Surrogate-model predictions

Crystal, Symmetry, Case, Functional, Remark, Result
HfO2, Pca21, W on Hf's site next to interstitial Fe, ML-predicted HSE06, shallow levels aren't counted, (+/2+) charge transition level above the VBM 3.24 eV
α-aluminum oxide, R3̄c, Mo_{Al}–Beᵢ pair, surrogate HSE06, shallow levels aren't counted, (4+/5+) charge transition level above the VBM 0.96 eV
wurtzite ZnO, P63mc, Cu on Zn's site next to interstitial Co, estimated HSE06, shallow levels aren't counted, (0/+) charge transition level above the VBM 1.93 eV
alpha-quartz silica, -, N_{O}–Zn_{Si} pair, ML-predicted HSE06, shallow levels aren't counted, (+/2+) charge transition level above the VBM 1.12 eV
hexagonal lanthana, -, Ge_{La}–Clᵢ pair, estimated HSE06, shallow levels aren't counted, (2+/3+) charge transition level above the VBM 0.35 eV
gallium nitride, -, Mg_{Ga}–Si_{N} pair, surrogate HSE06, shallow levels aren't counted, (2+/4+) charge transition level above the VBM 0.71 eV
beta-gallium(III) oxide, -, Cd_{Ga}–Cl_{O} pair, surrogate HSE06, shallow levels aren't counted, (0/+) charge transition level above the VBM 0.53 eV
IGZO, P2/m, "Ca_{In}–K_{Ga} pair, an ordered alloy", estimated HSE06, shallow levels aren't counted, (+/2+) charge transition level above the VBM 0.06 eV
h-boron nitride, -, Mg_{B}–P_{N} pair, estimated HSE06, shallow levels aren't counted, (-/0) charge transition level above the VBM 3.14 eV
zinc-blende SiGe, -, "Lu_{Ge}–Pd_{Ge} pair, an ordered alloy", ML-HSE06, shallow levels aren't counted, (0/+) charge transition level above the VBM 0.18 eV
cubic boron arsenide, F4̄3m, Re_{B}–Sr_{B} pair, ML-HSE06, shallow levels aren't counted, (-/0) charge transition level above the VBM 1.52 eV
Cu2O, Pn-3m, Lu on Cu's site next to interstitial Na, surrogate HSE06, shallow levels aren't counted, (+/2+) charge transition level above the VBM 0.98 eV